We used a machine-learned model to estimate what the named method would give for every value below; these are not calculations or measurements. Some random noise has been added.

Checked the estimated r2SCAN+rVV10 relaxed separation work for the TiN(001)-on-Al-ended 211 MAX-type Ti2AlC(0001) interface carrying Cl impurities at 4.1e14 cm⁻² (remark: this method has passed no lab check, and failed one on pairs that react) and got 0.6 J/m2.
For a layer of Pt(111) on a substrate of GeO2(101) (rutile structure) with Zr impurities at 1.2e15 cm⁻² sandwiched between them (remark: this method failed a lab check: a work of adhesion's change between two substrates), the estimated r2SCAN+rVV10 relaxed interfacial work of separation is about 5.47 J/m².
Based on estimated r2SCAN, the relaxed work of separation (impurity left on the energetically preferred surface) for the interface between Sc(0001) and TaN-ended ε-Fe2N-type Ta2N(11-21) containing an amount of P equivalent to 1/4 ML (remark: not checked against measurements) is estimated at 3.16 J/m2.
For the Cu(111)-on-Hf-ended aluminium diboride-type HfB2(0001) interface carrying Mn at 0.62 monolayer coverage (remark: this method has passed no lab check, and failed one on pairs that react), estimated r2SCAN+rVV10 gives the relaxed work of adhesion as about 3.68 J/m2.
Note that the estimated r2SCAN relaxed work of separation (impurity left on the energetically preferred surface) for the Cu(111)-on-B-ended NbB2(0001) (aluminium diboride structure) interface carrying C at an areal density of 6.7 nm^-2 (remark: not checked against measurements) is about 1.75 J/m².
Estimated r2SCAN work of separation (relaxed separated slabs minus the joined interface, per unit area, with the impurity on its preferred side) for a film of Cu(001) on HfO2(-111) (baddeleyite structure) with 1/3 ML of B at the interface (remark: not checked against measurements): 0.74 J/m2.
At the estimated r2SCAN+rVV10 level, the relaxed work of separation (cost per unit area of detaching the film, with the impurity on the more favourable face) for Sn(100) on CuAl2-type Ni2B(101) with 1.4e15 F atoms per square centimetre trapped beneath the film (remark: this method has passed no lab check, and failed one on pairs that react) is 1.12 J/m².
Within estimated r2SCAN+rVV10, the relaxed film-substrate work of separation for the Be(0001)/Ti-ended aluminium diboride-type TiB2(0001) boundary decorated with C impurities at 6.3e14 cm⁻² (remark: this method has passed no lab check, and failed one on pairs that react) comes to about 4.94 J/m2.
Q: What is the estimated r2SCAN+rVV10 relaxed work of adhesion for Co(0001) deposited over 0.43 ML of N on rhombohedral oxyfluoride-type YOF(0001) (remark: this method failed a lab check: a work of adhesion's change between two substrates)? A: about 0.4 J/m².
In the estimated r2SCAN description of the interface between Ag(111) and rutile-type OsO2(101) containing 2.0 atoms/nm² of H (remark: not checked against measurements), the relaxed separation work is 0.66 J/m2.
Within the estimated r2SCAN+rVV10 approximation, the separation energy per unit area (after relaxation, impurity kept on the side that minimizes the energy) for TiN(001) bonded to MnP-type PtSi(011) with 7.7 atoms of S per square nanometre in between (remark: this method has passed no lab check, and failed one on pairs that react) takes the value 1.6 J/m².
The table lists the estimated r2SCAN relaxed work of separation for an interface holding 1 ML of O between Nb(110) and fluorite-type CaF2(111) (remark: not checked against measurements) as 0.28 J/m².
Modelling an overlayer of Pd(001) on InTaO4(-111) (wolframite structure) with Cr at 0.17 monolayer coverage at the buried interface (remark: this method failed a lab check: a work of adhesion's change between two substrates) with estimated r2SCAN+rVV10, one finds that the interfacial work of separation is 1.3 J/m².
